- Sr3InRhO6 in R-3c, zinc at the rhodium position: ML-r²SCAN with HSE06 band edges (remark: further charges may be stable) transition level ε(+1/0) measured from the VBM 0.35 eV
- MgScSe2 in P4/mmm, (110) face: ML-r²SCAN WF 2.83 eV
- dilithium metasilicate in Cmc21, neutral oxygen vacancy defect, under oxygen-rich conditions: ML-r²SCAN E_form 6.13 eV
- K2Y3Al3Sb6 in Pm: ML-r²SCAN+rVV10 predicted energy gap 0.00 eV
- CuAu(101)/Si3N4(0001) (α-silicon nitride structure) interface: ML-r²SCAN+rVV10 with HSE06 band edges n-type SBH 4.20 eV
- single-layer SnSe2 supported on Mo(100): ML-r²SCAN+rVV10 unrelaxed W_sep 6.46 J m-2
- yttrium orthoniobate in C2/c, vanadium at the niobium position: ML-r²SCAN with HSE06 band edges (remark: further charges may be stable) transition level ε(0/-1) measured from the VBM 3.52 eV
- Ba6WO6F6 in R-3, (11-20) face, from the bulk band edges: ML-r²SCAN VBM depth below vacuum 4.27 eV